Estimates, from a fitted model

For each compound: ML-estimated band gap [eV]; ML-estimated Debye temperature [K]; ML-estimated total thermal conductivity [W/(m K)]
AlN$_{0.97}$Sb$_{0.03}$ = 4.93 890 42.7
DyRbCdTe3 = 1.77 140 0.76
Cu$_{0.45}$Ag$_{0.5}$In$_{0.94}$Pd$_{0.06}$Te$_{2}$ = 0.87 170 1.51
RbZnBO$_{3}$ = 4.37 310 2.11
ZnInAsSe = 1.22 250 5.7
ScFeBa$_{3}$NO$_{4}$ = 1.27 310 1.70
Ga$_{0.2}$Al$_{0.8}$V$_{2}$O$_{4}$ (gallium aluminum vanadium oxide) = 0.94 620 7.6
As$_{0.8}$P$_{0.2}$ = 0.36 240 4.69
AgYGeS4 = 2.61 260 1.00
BaRu$_{2}$S$_{5}$ (barium ruthenium sulfide) = 0.60 290 2.53
Ca$_{3}$CoPtO$_{6}$ (calcium cobalt platinum oxide) = 2.22 420 2.13
BrOCl = 2.64 140 1.40
SrCl$_{0.5}$F$_{1.5}$ = 8.68 340 2.75
Pb$_{0.9}$Sr$_{0.1}$S (lead strontium sulfide) = 0.91 200 0.95
Al$_{2}$MgTe$_{4}$ (aluminum magnesium telluride) = 2.67 200 2.26
RbYAg$_{2}$GeS$_{5}$ = 2.49 230 0.53
Ag$_{7.92}$Au$_{0.08}$SnSe$_{6}$ (silver gold tin selenide) = 0.81 150 0.254
Ga$_{2}$AlSb$_{3}$ (gallium aluminum antimonide) = 1.06 280 13.4
CuInS$_{1.62}$Ag$_{0.38}$ = 1.31 240 0.86
Ba$_{3}$Sn$_{0.66}$Bi$_{2.34}$Se$_{8}$ (barium tin bismuth selenide) = 0.73 180 0.426
PSI = 2.31 150 2.05
BaMnH9 (space group P63/mmc) = 2.60 350 2.27
Sr$_{2}$Re$_{6}$S$_{11}$ (strontium rhenium sulfide) = 0.99 240 2.51
Mn0.99Co0.01Ga2S4 (space group I-4) = 3.52 310 4.22
Fe$_{2}$AgSeBr$_{5}$ (space group Pbca, #61) = 2.16 140 0.93
Sr2La6H4O13 = 5.04 340 1.73
Ga$_{0.97}$Al$_{0.03}$As (gallium aluminum arsenide) (space group F$\bar{4}$3m, #216) = 1.47 340 18.5
Ba$_{2}$BiAsO$_{6}$ = 3.02 280 1.20
Na6Sc4MnSn2Te12 = 0.90 200 0.72
RuAg$_{2}$Cl$_{6}$ (ruthenium silver chloride) = 1.59 160 0.76
ZnHg3(SeBr2)2 = 2.17 120 0.351
FeSF = 1.77 360 4.47